Properties predicted by machine learning for possibly hypothetical materials (not first-principles results):

Compound	Space group	Method	Direct absorption coefficient at 589 nm [per μm]
hexagonal Ca₅(AsO₄)₃Br	P6₃/m, no. 176	ML-r2SCAN shifted to the HSE06 gap	0.0
triclinic I₃H₉SBr	P-1, no. 2	ML-r2SCAN+rVV10 shifted to the HSE06 gap	0.0
triclinic Al₂TiO₅	P-1, no. 2	ML-r2SCAN shifted to the HSE06 gap	0.0
triclinic C₁₄F₁₃N₅O₅	P-1, no. 2	ML-r2SCAN+rVV10 shifted to the HSE06 gap	0.0
triclinic NaCu(IO₃)₃	P-1, no. 2	ML-r2SCAN shifted to the HSE06 gap	0.0
GaPbF8	P-421c	ML-r2SCAN+rVV10 shifted to the HSE06 gap	0.0
Cu2Be13Te14	R3m	ML-r2SCAN+rVV10 shifted to the HSE06 gap	0.1
GeMoSe5	P1	ML-r2SCAN+rVV10 shifted to the HSE06 gap	7.2
orthorhombic La₂GaNbO₇	Imma, no. 74	ML-r2SCAN shifted to the HSE06 gap	0.0
Rb6PdGe4Cl24	C2/m	ML-r2SCAN+rVV10 shifted to the HSE06 gap	0.0
KLiCd2F6	P4/mbm	ML-r2SCAN shifted to the HSE06 gap	0.0
Ba3V2O3S4	P63	ML-r2SCAN shifted to the HSE06 gap	5.6
rhombohedral ordered K₁.₅Rb₁.₅SbSe₁.₅S₁.₅	R3m, no. 160	ML-r2SCAN shifted to the HSE06 gap+SOC	0.0
Mn2VAl	Fm-3m	ML-r2SCAN shifted to the HSE06 gap	33.4
monoclinic C₄H₁₄Cl₂NO₈Dy	P2₁, no. 4	ML-r2SCAN+rVV10 shifted to the HSE06 gap	0.0
Sr2MnHfO6	P4/mmm	ML-r2SCAN+U shifted to the HSE06 gap	0.1
triclinic C₃H₇NaN₈O₄	P-1, no. 2	ML-r2SCAN+rVV10 shifted to the HSE06 gap	0.0
triclinic Ca₂Sn₃O₈	P-1, no. 2	ML-r2SCAN+U shifted to the HSE06 gap	0.0
monoclinic Ba₂Y₂O₂Te₃	C2/m, no. 12	ML-r2SCAN shifted to the HSE06 gap+SOC	0.1
RbYbBr3	Pnma	ML-r2SCAN shifted to the HSE06 gap+SOC	0.0
tetragonal Y₂PdO₄	P-42₁c, no. 114	ML-r2SCAN shifted to the HSE06 gap	0.0
triclinic C₂₄H₃₀Cl₆O₆S₂	P-1, no. 2	ML-r2SCAN+rVV10 shifted to the HSE06 gap	0.0
NH4PO2N2H4	P21/c	ML-r2SCAN+rVV10 shifted to the HSE06 gap	0.0
monoclinic C₁₂H₁₄InCl₄N₂	P2₁/c, no. 14	ML-r2SCAN+rVV10 shifted to the HSE06 gap	0.0